Compound & Symmetry & System & Method & Remark & Result \\
\hline
AgMg(110) on top of SiO$_{2}$(101) (α-cristobalite structure) & - & - & ML-r²SCAN+rVV10 & this method failed a lab check & reversible work per unit area to separate the interface into two free surfaces 0.25 J m⁻² \\
Fm$\bar{3}$m Rh(100)/R$\bar{3}$m MgAl$_{2}$Se$_{4}$(0001) & - & - & ML-r²SCAN+rVV10 with HSE06 band edges & this method failed a lab check & Φ$_{Bn}$ 0.47 eV \\
1L ZrNCl/Rh(110) & - & - & ML-r²SCAN+rVV10 with HSE06 band edges & this method failed a lab check & Φ$_{Bn}$ 0.06 eV \\
TiWN$_{4}$H$_{2}$ & Pm & - & ML-r²SCAN & - & E$_{f}$ -0.74 eV per atom \\
Ca$_{2}$ZnN$_{2}$ (calcium zinc nitride) & I4/mmm & substitutional Y impurity at the Ca site, growth conditions giving the lowest defect formation energy & ML-r²SCAN with HSE06 band edges & further charges may be stable & defect formation energy E^f for a mid-gap Fermi level -0.02 eV \\
CdSi4(AsO4)6 & P21/c & - & ML-HSE06 & - & predicted bandgap 5.28 eV \\
NH$_{4}$In(HPO$_{3}$)$_{2}$ & P6$_{3}$mc & - & ML-r²SCAN & without LO-TO splitting & highest optical phonon frequency at Γ 3401 cm⁻¹ \\
GaBi3 & Im-3m & - & ML-r²SCAN+rVV10 & - & K$_{0}$ 56 GPa \\
BaHo$_{2}$PtO$_{5}$ (barium holmium platinum oxide) & P4/mbm & - & ML-r²SCAN & without LO-TO splitting & highest optical phonon frequency at Γ 747 cm⁻¹ \\
amorphous SnZnInO$_{x}$ (Sn:Zn:In = 46:45:9) & - & - & ML-r²SCAN & a learned potential made the glass & total dielectric constant (electronic + ionic) 14.7 \\
SrHfN$_{2}$ (strontium hafnium nitride) & P6$_{3}$/mmc & N interstitial & ML-HSE06 & further charges may be stable & E(0/+1) - E$_{VBM}$ 0.67 eV \\
titanium(IV) oxide & P4$_{2}$/mnm & substitutional Nb impurity at the Ti site & ML-r²SCAN with HSE06 band edges & further charges may be stable & E(0/+1) - E$_{VBM}$ 3.12 eV \\
AcY$_{7}$Ge$_{4}$O$_{4}$ & P$\bar{1}$ & Ge interstitial & ML-r²SCAN with HSE06 band edges & further charges may be stable & E(0/+1) - E$_{VBM}$ 0.23 eV \\
CdSe–MgSe heterointerface, coherently strained to (001)-oriented ZnTe & - & - & ML-HSE06 + SOC & this method failed a lab check & VBO (CdSe − MgSe) 0.73 eV \\
Hf6BeAg15F41 & P-43m, #215 & - & an ML model of an optimally tuned hybrid with spin-orbit coupling & - & predicted bandgap 5.89 eV \\
Ba2Mg(BO3)2 & Pca21 & - & ML-HSE06+D3 & - & predicted bandgap 6.00 eV \\
Sc3RuZn2 & C2/m & - & ML-r²SCAN & - & predicted bandgap 0.00 eV \\
Pnnm NiSb$_{2}$(101) on top of P4/mmm CoPt(001) & - & - & ML-r²SCAN+rVV10 & this method failed a lab check & work per unit area to separate the interface into two free surfaces 2.77 J m⁻² \\
amorphous Ni$_{0.4}$H$_{0.32}$Si$_{0.28}$ (mass density 2.106 g cm⁻³) & - & - & ML-r²SCAN+rVV10 & a learned potential made the glass & formation energy E$_{f}$ -0.08 eV per atom \\
Sc10Ni17Pb6O37 & P-1 & - & ML-r²SCAN & - & effective mass (holes) 5.7 mₑ \\
1L BiOCl/Ti$_{2}$CCl$_{2}$ & - & - & ML-r²SCAN+rVV10 with HSE06 band edges & this method failed a lab check & Φ$_{Bn}$ 0.04 eV \\
C10H8Te2Fe & P21 & - & ML-r²SCAN+rVV10 & - & m$_{e}$* 4.3 mₑ \\
CaLa$_{2}$YTe$_{4}$ (calcium lanthanum yttrium telluride) & P2/m & (001) face & ML-r²SCAN+rVV10 & - & E$_{vac}$ − E$_{F}$ 2.74 eV \\
Mn-Cu-Al compound MnCuAl$_{4}$ & P4/mmm & - & ML-r²SCAN, from the Fermi surface & - & average plasma frequency ω$_{p}$ 4.28 eV \\